Machine-learning estimates, not calculations

At the estimated r2SCAN level, the Lu_Zr–V_Zr complex with charge -5 in tetragonal ZrO2 shows a kinetic barrier to long-range diffusion of 3.18 eV. According to ML-estimated HSE06, interstitial Sn diffusion in YF3 in Pnma (orthorhombic, charge +4) has a kinetic barrier to long-range diffusion of 2.08 eV. At the ML-estimated HSE06 level, the interstitial Bi atom with charge +3 in cuprite Cu2O shows a kinetic barrier to long-range diffusion of 0.98 eV. According to ML-estimated r2SCAN, vanadium diffusing interstitially in zircon-type hafnium orthosilicate in I41/amd, No. 141 (q = +5) has a migration barrier of 1.12 eV. At the ML-HSE06 level, migration of interstitial P in La2O3 in P-3m1 (hexagonal, charge +3) shows a hopping barrier for long-range diffusion of 1.83 eV. At the surrogate HSE06 level, Zn-site Re with an adjacent Zn vacancy, q = -2 in wurtzite ZnO shows an energy barrier for diffusion (excluding formation) of 1.57 eV. At the estimated HSE06 level, vacancy-mediated N_Te (V_Te partner), q = -1 in zinc-blende CdTe shows a rate-limiting migration barrier of 1.89 eV. At the ML-r2SCAN level, mobile interstitial In, q = +3 in zircon, ZrSiO4 shows a kinetic barrier to long-range diffusion of 0.36 eV.